compound	functional	remark	conduction band offset (NaTaO3 relative to PbSn0.75Ti0.25O3) [eV]
PbSn0.75Ti0.25O3/NaTaO3 heterojunction on Ba0.5Sr0.5TiO3(001)	an ML model of a dielectric-dependent hybrid + spin-orbit coupling	this method failed a lab check	0.05